Surrogate-model predictions for real and hypothetical materials (not simulated directly)

a-Ge16Sb25Te8S51 (at.%)
functional: ML-r2SCAN+D3
remark: a learned potential made the glass
predicted energy gap excluding band tails: 1.78 eV

LuVO4(100)/cubic GeTe(111) stack
functional: ML-r2SCAN+rVV10 with HSE06 band edges
valence band offset (LuVO4 relative to GeTe): -4.32 eV

a-Hf0.9Ti0.1O2/monolayer WS2 gate stack
functional: ML-r2SCAN with hybrid band edges
remark: a learned potential made the glass; this method failed a lab check
conduction band discontinuity (Hf0.9Ti0.1O2 relative to WS2): 1.52 eV

BeAl2O4(101) (olivine structure) with a Pt3Sn(111) overlayer
functional: ML-r2SCAN+rVV10 with HSE06 band edges
barrier height ΦBn: 5.13 eV

a-Si22Sb14S64 (at.%)
functional: ML-r2SCAN+D3
remark: a learned potential made the glass
predicted energy gap excluding band tails: 2.46 eV

In3Ir2RhLa3 (Pmmm, No. 47)
functional: ML-DFT (r2SCAN)
bulk modulus: 94 GPa

InPd14Mn(101) slab (P4/mmm, No. 123)
functional: ML-DFT (r2SCAN)
surface energy per unit area: 1.69 J/m^2

NiCoSi2 (P4/mmm, No. 123)
functional: ML-DFT (r2SCAN)
modulus of elasticity in shear: 68 GPa

AgCrAl2S4 (I-42m), Cr on Al's site
functional: ML-r2SCAN with HSE06 band edges
remark: further charges may be stable
acceptor ionization energy (0/-): 1.30 eV

InxGa1−xAs (x = 0.6875)/Al0.6875Ga0.3125As0.4375P0.5625 heterojunction, coherently strained to (001)-oriented GaAs
functional: ML-HSE06+SOC
remark: this method failed a lab check
valence band offset (In0.6875Ga0.3125As relative to Al0.6875Ga0.3125As0.4375P0.5625): 0.79 eV

Sc2GeSe5 (P1, No. 1), substitutional N on the Se site (N(Se))
functional: ML-DD-RSH-CAM
remark: further charges may be stable
acceptor ionization energy (0/-): 0.24 eV

AlK3F6 (Fm-3m, No. 225)
functional: ML-DFT (r2SCAN)
ion-clamped dielectric constant (r²SCAN): 1.88

Ba0.5Pb0.5Hf0.75Sn0.25O3/KTaO3 heterojunction, coherently strained to (001)-oriented KNbO3
functional: an ML model of a dielectric-dependent hybrid+SOC
remark: this method failed a lab check
conduction band offset (KTaO3 relative to Ba0.5Pb0.5Hf0.75Sn0.25O3): -0.98 eV

a-B2O3–CaO–SiO2 (36.1 mol% B2O3, 40.8 mol% CaO, 23.1 mol% SiO2)
functional: ML-r2SCAN with HSE06's shift
remark: a learned potential made the glass; this method failed a lab check
predicted Tauc-plot optical bandgap: 6.88 eV

amorphous Ge69B31 oxynitride with 21% N
functional: ML-r2SCAN with HSE06's shift
remark: a learned potential made the glass; this method failed a lab check
predicted Tauc-plot optical bandgap: 4.20 eV

Rb2VO6P (P21/c, No. 14)
functional: ML-DFT (r2SCAN)
remark: without LO-TO splitting
highest phonon wavenumber at q = 0 (without LO–TO splitting): 1167 cm⁻¹